Machine-learning estimates for real and hypothetical materials (not first-principles results).

ML-r2SCAN+rVV10 run on bilayer BaBr2 (remark: this method failed a lab check) finished: interfacial work of separation = 0.264 J/m²
ML-r2SCAN+rVV10 run on melt-quenched amorphous Ge₀.₅₅Te₀.₄₁Se₀.₀₄ (remark: a learned potential made the glass) finished: elastic modulus = 33.5 GPa
ML-RPBE run on ZrOsSn(112̄1) (space group No. 189) finished: hydrogen adsorption energy calculated with the RPBE functional = -0.91 eV
ML-r2SCAN+U run on ScBiNiO₄ (space group No. 2) finished: m_h* = 3.5 mₑ